Estimates for ideal, clean interfaces

| formula | functional | remark | interface separation energy [J/m2] |
|---|---|---|---|
| P42/mnm FeGa3(001) with a Fm-3m TiN(100) overlayer | ML-predicted r2SCAN+rVV10 | this method failed a lab check: work of separation | 1.45 |
| P63/mmc La(0001) on P6/mmm YGa2(0001) | ML-predicted r2SCAN+rVV10 | - | 2.74 |
| R-3m RbSmO2(0001) with a Pm-3n W(111) overlayer | ML-predicted r2SCAN+rVV10 | this method failed a lab check: work of separation | 0.63 |
| P42/mnm NiF2(100) with a Fm-3m Rb2S(110) overlayer | ML-predicted r2SCAN+rVV10 | - | 0.72 |
| Fm-3m Ac(111) on P63/mmc ZrNi3(10-10) | ML-predicted r2SCAN+rVV10 | - | 3.14 |
| Pnma CaSnO3(001) with a P-4m2 HgCdTe2(100) [zincblende (110)] overlayer | ML-predicted r2SCAN+rVV10 | - | 0.56 |
| Pbca HfO2(010) with a R-3m LiPb(10-11) overlayer | ML-predicted r2SCAN+rVV10 | this method failed a lab check: work of separation | 1.71 |
| Pnma CoB(110) with a R-3m Ti8C5(01-12) overlayer | ML-predicted r2SCAN+rVV10 | - | 4.4 |